Estimated by a model fitted to DFT

compound & theory & separation work [J/m²] \\
\hline
tetragonal PdHg(110) on an orthorhombic AuSn4(001) substrate & ML-estimated r2SCAN+rVV10 & 1.5 \\